Properties predicted by machine learning for possibly hypothetical materials (not calculations).

compound	functional	remark	estimated band gap including tail states [eV]
a-Si0.58Sr0.28Y0.14O1.53N0.08	ML-HSE06	a learned potential made the glass	4.99